Estimates from a network trained on simulations for materials that may not exist (not first-principles results).

When amorphous calcium titanium phosphorus oxide (Ca₀.₇₄Ti₀.₁₉P₀.₀₇O₁.₂₉₅) is calculated with ML-r2SCAN (remark: a learned potential made the glass), the static relative permittivity ε_r is 14. When the (111) surface of In5AlO4 (space group P4/nmm) is calculated with ML-r2SCAN, the vacuum work function is 3.9 eV.